YMoSe3 [R32, No. 155], F at the Se position, in the growth that favours it most / ML-r²SCAN with HSE06 band edges (remark: further charges may be stable) / defect formation energy at mid-gap: 1.79 eV